formula; space group; functional; result
NaScP2S6; P-31c, No. 163; an ML model of a calculation of effective masses (r2SCAN on HSE06's structure, without spin-orbit coupling); mean hole effective mass mh* 2.4 mₑ
SrCuSeF; P4/nmm, No. 129; ML-DFT-r2SCAN; hole effective mass mh* 1.1 mₑ
KSbLuSe3; P21/m, No. 11; ML-DFT-r2SCAN; hole effective mass mh* 1.1 mₑ
BaN; P-1; ML-DFT-r2SCAN; hole effective mass mh* 1.6 mₑ
Hf3TiNi6O14; P2; an ML model of a calculation of effective masses (r2SCAN on HSE06's structure, without spin-orbit coupling); mean hole effective mass mh* 5 mₑ
BaCrReO6; P312, No. 149; ML-r2SCAN+U; hole effective mass mh* 5 mₑ
P30H48Se2; P-1, No. 2; ML-r2SCAN+rVV10; hole effective mass mh* 6 mₑ
BaCaRhF7; P21/c, No. 14; ML-r2SCAN+U; hole effective mass mh* 30 mₑ
C13H11IO4; P-1; ML-r2SCAN+rVV10; hole effective mass mh* 7 mₑ
Nb15MoO40Br; C2; ML-DFT-r2SCAN; hole effective mass mh* 7 mₑ
NbPH4IrC4Br3; P21/c, No. 14; ML-r2SCAN+rVV10; hole effective mass mh* 2.8 mₑ
Cs2CuFe(CO)6; C2/m, No. 12; ML-DFT-r2SCAN; hole effective mass mh* 13 mₑ
CaAgPdO3F3; P-1, No. 2; ML-DFT-r2SCAN; hole effective mass mh* 5 mₑ
Ac6US12; R-3, No. 148; ML-r2SCAN+rVV10; hole effective mass mh* 3.2 mₑ
RbKLiN; P21/m; ML-r2SCAN+rVV10; hole effective mass mh* 5 mₑ
C8H7ScF4S2Ge; P-1, No. 2; ML-r2SCAN+rVV10; hole effective mass mh* 4 mₑ